Machine-learning estimates, not calculations

Q: What does ML-estimated HSE give for the chlorine–boron complex (Cl_i–B_Ga) in wurtzite gallium mononitride?
A: The pair binding energy (B_Ga[0] + Cl_i[1-] ⇌ (B_Ga–Cl_i)[1-], positive means attraction) is 1.03 eV.

Task: estimate the ML-predicted HSE result for the carbon–tantalum complex (C_i–Ta_Hf) in ferroelectric orthorhombic hafnium(IV) oxide.
Answer: pair binding energy (Ta_Hf[1+] + C_i[2+] ⇌ (Ta_Hf–C_i)[3+], positive means attraction) 0.23 eV

Q: What does ML-HSE give for a vacancy of Si next to interstitial F in 3C-SiC in F-43m?
A: The pair binding energy (neutral defects, positive means attraction) is 4.35 eV.

Q: What does ML-estimated HSE give for the potassium–titanium complex (K_i–Ti_La) in rhombohedral lanthanum aluminium oxide in #167?
A: The pair binding energy (Ti_La[0] + K_i[1+] ⇌ (Ti_La–K_i)[1+], positive means attraction) is 0.46 eV.

Task: estimate the ML-HSE result for the manganese–chlorine complex (Mn_i–Cl_i) in zinc-blende gallium monoarsenide in #216.
Answer: pair binding energy (Cl_i[1+] + Mn_i[1+] ⇌ (Cl_i–Mn_i)[2+], positive means attraction) 0.45 eV

Q: What does ML-HSE give for Te on Si's site next to interstitial Co in diamond cubic Si in Fd-3m?
A: The pair binding energy (E_F at midgap, positive means attraction) is -0.15 eV.

Task: estimate the ML-estimated HSE result for the cobalt–hafnium complex (Co_i–Hf_Al) in α-aluminum(III) oxide.
Answer: pair binding energy (Hf_Al[1+] + Co_i[2+] ⇌ (Hf_Al–Co_i)[3+], positive means attraction) -0.83 eV

Q: What does ML-predicted HSE give for the nitrogen–calcium complex (NO–CaGe) in hexagonal germanium(IV) oxide?
A: The pair binding energy (neutral defects, positive means attraction) is 2.14 eV.

Task: estimate the ML-estimated HSE result for the phosphorus–magnesium complex (PSi–MgSi) in zinc-blende Si0.5Ge0.5 (ordered mixed crystal).
Answer: pair binding energy (neutral defects, positive means attraction) 1.4 eV

Q: What does ML-predicted HSE give for the manganese–strontium complex (Mn_i–Sr_Ga) in CuAu-type In0.5Ga0.5As (ordered mixed crystal)?
A: The pair binding energy (E_F at midgap, positive means attraction) is 0.77 eV.

Task: estimate the ML-predicted HSE result for O on S's site next to interstitial F in 2H-MoS2 in P63/mmc.
Answer: pair binding energy (E_F at the CBM, positive means attraction) 0.34 eV

Task: estimate the ML-predicted HSE result for the iron–chromium complex (Fe_i–Cr_i) in zinc-blende indium monophosphide in #216.
Answer: pair binding energy (Cr_i[0] + Fe_i[0] ⇌ (Cr_i–Fe_i)[0], positive means attraction) 0.46 eV

Q: What does ML-predicted HSE give for Al on Y's site next to interstitial K in cubic Y2O3 in Ia-3?
A: The pair binding energy (Al_Y[1-] + K_i[0] ⇌ (Al_Y–K_i)[1-], positive means attraction) is 0.84 eV.

Task: estimate the surrogate HSE result for the arsenic–arsenic complex (AsN–AsN) in wurtzite aluminium nitride in #186.
Answer: pair binding energy (As_N[0] + As_N[0] ⇌ (As_N–As_N)[0], positive means attraction) 0.03 eV

Task: estimate the ML-predicted HSE result for the chlorine–arsenic complex (Cl_i–As_B) in h-boron nitride.
Answer: pair binding energy (As_B[2+] + Cl_i[1+] ⇌ (As_B–Cl_i)[3+], positive means attraction) -1.74 eV

Task: estimate the ML-predicted HSE result for the tin–tin complex (SnSi–SnSi) in beta-trisilicon tetranitride in #176.
Answer: pair binding energy (Sn_Si[2-] + Sn_Si[2-] ⇌ (Sn_Si–Sn_Si)[4-], positive means attraction) -1.24 eV

Q: What does ML-predicted HSE give for the zinc–boron complex (ZnSi–BSi) in alpha-quartz silicon(IV) oxide?
A: The pair binding energy (B_Si[0] + Zn_Si[0] ⇌ (B_Si–Zn_Si)[0], positive means attraction) is 1.55 eV.

Q: What does ML-predicted HSE give for the nickel–germanium complex (Ni_i–Ge_Zn) in zinc-blende ZnSe in #216?
A: The pair binding energy (Ge_Zn[2+] + Ni_i[0] ⇌ (Ge_Zn–Ni_i)[2+], positive means attraction) is 0.16 eV.

Task: estimate the ML-estimated HSE result for the zinc–silicon complex (ZnZr–SiZr) in monoclinic zirconium(IV) oxide in #14.
Answer: pair binding energy (Si_Zr[1+] + Zn_Zr[0] ⇌ (Si_Zr–Zn_Zr)[1+], positive means attraction) 0.96 eV

Q: What does ML-HSE give for Hf on In's site next to interstitial Mn in InGaZnO4 in P2/m (an ordered alloy)?
A: The pair binding energy (E_F at the VBM, positive means attraction) is -1.42 eV.

Task: estimate the ML-predicted HSE result for the oxygen–lanthanum complex (O_i–La_Ga) in monoclinic gallium sesquioxide.
Answer: pair binding energy (La_Ga[0] + O_i[2-] ⇌ (La_Ga–O_i)[2-], positive means attraction) 0.96 eV

Task: estimate the ML-estimated HSE result for the nickel–scandium complex (Ni_i–Sc_Ca) in fluorite calcium difluoride.
Answer: pair binding energy (Sc_Ca[0] + Ni_i[0] ⇌ (Sc_Ca–Ni_i)[0], positive means attraction) 0.64 eV

Q: What does estimated HSE give for the oxygen–sulfur complex (O_i–S_O) in hexagonal lanthanum sesquioxide in #164?
A: The pair binding energy (E_F at midgap, positive means attraction) is 0.63 eV.

Task: estimate the estimated HSE result for the iodine–chlorine complex (IO–ClO) in C-type scandium sesquioxide.
Answer: pair binding energy (Cl_O[0] + I_O[1-] ⇌ (Cl_O–I_O)[1-], positive means attraction) 0.62 eV